BePdV6 (space group Pm-3, no. 200); ML-r2SCAN; magnetization: 0.026 T